Surrogate-model predictions

At the ML-predicted HSE06 level, Li on Ga's site next to interstitial Ga in β-Ga2O3 (C2/m) shows a pair binding energy for neutral pair from neutral constituents (positive = bound) of 8.34 eV.

According to estimated HSE06, Ca on In's site next to a vacancy of In in bixbyite In2O3 (Ia-3) has a pair binding energy for Ca$_{In}^{0}$ + Va$_{In}^{+}$ ⇌ (Ca$_{In}$-Va$_{In}$)$^{+}$ (positive = bound) of 1.57 eV.

At the surrogate HSE06 level, the (Va$_{Al}$ + Cu$_{i}$) complex in theta-Al$_2$O$_3$ shows a pair binding energy for neutral pair from neutral constituents (positive = bound) of 9.95 eV.

According to surrogate HSE06, the (Lu$_{Si}$ + S$_{Si}$) complex in diamond cubic Si has a pair binding energy for neutral pair from neutral constituents (positive = bound) of 2.09 eV.

According to ML-predicted HSE06, C substituting for S neighboring an interstitial vanadium atom in 2H-MoS$_2$ has a pair binding energy for E$_F$ at the CBM (positive = bound) of 1.97 eV.

According to estimated HSE06, In on Hf's site next to interstitial Li in HfZrO4 (Pc) (an ordered alloy) has a pair binding energy for In$_{Hf}^{-}$ + Li$_{i}^{-}$ ⇌ (In$_{Hf}$-Li$_{i}$)$^{2-}$ (positive = bound) of 0.25 eV.

At the surrogate HSE06 level, B on Hf's site next to C on O's site in HfO2 (Pca21) shows a pair binding energy for neutral pair from neutral constituents (positive = bound) of 4.51 eV.

According to surrogate HSE06, the (As$_{Si}$ + C$_{i}$) complex in zinc blende SiGe (F$\bar{4}$3m, no. 216) (ordered alloy structure) has a pair binding energy for As$_{Si}^{+}$ + C$_{i}^{2-}$ ⇌ (As$_{Si}$-C$_{i}$)$^{-}$ (positive = bound) of 0.97 eV.

According to ML-r2SCAN, diffusion of S-site Te via S vacancies in cubic ZnS (F$\bar{4}$3m, no. 216) (zinc-blende, 2- charge state) has a migration barrier of 3.11 eV.

At the ML-estimated HSE06 level, the (W$_{Ga}$ + Zn$_{Ga}$) complex in wurtzite GaN shows a pair binding energy for W$_{Ga}^{+}$ + Zn$_{Ga}^{-}$ ⇌ (W$_{Ga}$-Zn$_{Ga}$)$^{0}$ (positive = bound) of 0.58 eV.

At the ML-predicted HSE06 level, the (Ga$_{Si}$ + Li$_{Si}$) complex in low quartz (SiO$_2$) shows a pair binding energy for Ga$_{Si}^{-}$ + Li$_{Si}^{2-}$ ⇌ (Ga$_{Si}$-Li$_{Si}$)$^{3-}$ (positive = bound) of -1.11 eV.

According to estimated HSE06, the (P$_{Ga}$ + Si$_{O}$) complex in monoclinic InGaZnO$_4$ (P2/m, no. 10) (ordered alloy structure) has a pair binding energy for E$_F$ at midgap (positive = bound) of 0.27 eV.

At the surrogate HSE06 level, the (C$_{Al}$ + In$_{La}$) complex in rhombohedral perovskite LaAlO$_3$ (remark: shallow levels aren't counted) shows a (3-/4-) CTL above the VBM of 5.2 eV.

According to estimated r2SCAN, Cu$_{i}$ diffusion in cubic BAs (F$\bar{4}$3m, no. 216) (zinc-blende, 2+ charge state) has a migration barrier of 1.32 eV.

At the surrogate HSE06 level, the (As$_{N}$ + Y$_{Al}$) complex in wurtzite AlN (remark: shallow levels aren't counted) shows a (2+/+) CTL below the CBM of 4.58 eV.

According to ML-predicted HSE06, the (Be$_{i}$ + Li$_{i}$) complex in orthorhombic Si$_2$N$_2$O (Cmc2$_1$, no. 36) has a pair binding energy for E$_F$ at the CBM (positive = bound) of 0.65 eV.

At the ML-estimated HSE06 level, the (Zn$_{Ge}$ + Ni$_{i}$) complex in diamond-cubic Ge (remark: shallow levels aren't counted) shows a (-/2-) CTL above the VBM of 0.52 eV.

According to estimated HSE06, the (Cl$_{S}$ + Sr$_{W}$) complex in 2H-WS$_2$ has a pair binding energy for Cl$_{S}^{+}$ + Sr$_{W}^{-}$ ⇌ (Cl$_{S}$-Sr$_{W}$)$^{0}$ (positive = bound) of 1.34 eV.

At the ML-HSE06 level, the (Mg$_{Ti}$ + K$_{i}$) complex in rutile TiO$_2$ (P4$_2$/mnm, no. 136) shows a pair binding energy for E$_F$ at midgap (positive = bound) of 0.24 eV.

At the ML-HSE06 level, the (C$_{O}$ + Sb$_{Si}$) complex in zircon (ZrSiO$_4$) (remark: shallow levels aren't counted) shows a (7+/5+) CTL above the VBM of 0.84 eV.

According to ML-predicted HSE06, the (P$_{Al}$ + Sr$_{Al}$) complex in cubic AlAs (remark: shallow levels aren't counted) has a (+/0) CTL below the CBM of 0.64 eV.

According to ML-predicted HSE06, the (As$_{W}$ + Sc$_{W}$) complex in 2H-WSe$_2$ (P6$_3$/mmc, no. 194) has a pair binding energy for E$_F$ at the VBM (positive = bound) of 0.56 eV.

According to estimated HSE06, the (Ag$_{Si}$ + Au$_{C}$) complex in 4H-SiC (remark: shallow levels aren't counted) has a (0/-) CTL above the VBM of 1.28 eV.

At the ML-r2SCAN level, diffusion of Ag-site Pt via Ag vacancies in cubic Ag (Fm$\bar{3}$m, no. 225) (fcc) shows a migration barrier of 1.04 eV.

At the ML-predicted HSE06 level, the (K$_{i}$ + O$_{i}$) complex in hexagonal La$_2$O$_3$ (P$\bar{3}$m1, no. 164) shows a pair binding energy for K$_{i}^{+}$ + O$_{i}^{0}$ ⇌ (K$_{i}$-O$_{i}$)$^{+}$ (positive = bound) of 0.13 eV.

At the ML-HSE06 level, the (Ba$_{Ge}$ + F$_{O}$) complex in α-quartz GeO$_2$ (P3$_1$21, no. 152) shows a pair binding energy for Ba$_{Ge}^{+}$ + F$_{O}^{+}$ ⇌ (Ba$_{Ge}$-F$_{O}$)$^{2+}$ (positive = bound) of 1.42 eV.

At the estimated HSE06 level, the (Ca$_{Y}$ + Mn$_{i}$) complex in cubic Y$_2$O$_3$ shows a pair binding energy for Ca$_{Y}^{-}$ + Mn$_{i}^{2+}$ ⇌ (Ca$_{Y}$-Mn$_{i}$)$^{+}$ (positive = bound) of 0.93 eV.

At the ML-estimated HSE06 level, the (Cu$_{Ga}$ + Sb$_{Ga}$) complex in zinc blende GaAs (F$\bar{4}$3m, no. 216) shows a pair binding energy for Cu$_{Ga}^{2-}$ + Sb$_{Ga}^{2+}$ ⇌ (Cu$_{Ga}$-Sb$_{Ga}$)$^{0}$ (positive = bound) of 1.11 eV.

At the ML-predicted r2SCAN level, F migration by the vacancy mechanism in Sc2O3 (Ia-3) (bixbyite, on O's site, paired with a vacancy of O, charge +3) shows a migration barrier of 1.07 eV.

According to ML-r2SCAN, C$_{i}$ diffusion in hexagonal Si$_3$N$_4$ (P6$_3$/m, no. 176) (β-phase, 2- charge state) has a migration barrier of 1.02 eV.

According to ML-estimated HSE06, Ca on Zr's site next to interstitial Ni in monoclinic ZrO2 (P21/c) has a pair binding energy for Ca$_{Zr}^{2-}$ + Ni$_{i}^{2+}$ ⇌ (Ca$_{Zr}$-Ni$_{i}$)$^{0}$ (positive = bound) of 1.32 eV.

At the ML-predicted r2SCAN level, Ta migration by the vacancy mechanism in ZnSe (F-43m) (zinc-blende, on Zn's site, paired with a vacancy of Zn, charge 0) shows a migration barrier of 1.66 eV.